At the ML-r2SCAN+rVV10 level, O4TeTi in P21/c shows a net magnetic moment μ of 0.00 μB per atom.
According to ML-DFT (r2SCAN), CoNiPd14 in P4/nmm has a net magnetic moment μ of 0.50 μB per atom.
At the ML-DFT (r2SCAN) level, Au4CoCr3 in I4/mmm shows a net magnetic moment μ of 0.00 μB per atom.
At the ML-r2SCAN+D4 level, Hf2Nb4PPt2S10 in Cmmm shows a net magnetic moment μ of 0.00 μB per atom.
According to ML-DFT (r2SCAN), B3LiN6Na2Y2 in Pn-3m has a net magnetic moment μ of 0.00 μB per atom.
At the ML-r2SCAN+U+rVV10 level, GeO3Zr in P-42m shows a net magnetic moment μ of 0.00 μB per atom.
At the ML-r2SCAN+rVV10 level, Al8CaS7Se3 in R3m shows a net magnetic moment μ of 0.00 μB per atom.
At the ML-DFT (r2SCAN) level, CuMnS4Sn in Imma shows a net magnetic moment μ of 0.54 μB per atom.